Crystal & Space group & System & Theory & Remark & Defect formation energy E^f for a mid-gap Fermi level [eV] \\
\hline
Mg₂HgSe₃ & Cc, No. 9 & Sn-on-Mg substitution, at the allowed chemical potentials that minimize its formation energy & ML-r2SCAN+rVV10 with HSE06 band edges & further charges may be stable & 0.5 \\
AgInGeTe₄ & I-4, No. 82 & Dy-on-Ag substitution, at the allowed chemical potentials that minimize its formation energy & ML-r2SCAN+rVV10 with HSE06 band edges & further charges may be stable & 2.4 \\